Estimated by a model fitted to DFT

According to ML-estimated r²SCAN+rVV10, Cmcm ScGe(001) on Pmmn CuTe(001) has an ideal work of separation of 0.77 J m-2.
At the ML-estimated r²SCAN+rVV10 level, a NbO(100) (Pm-3m)/ThNiSn(100) (F-43m) junction (remark: this method failed a lab check: work of separation) shows an ideal work of separation of 2.58 J m-2.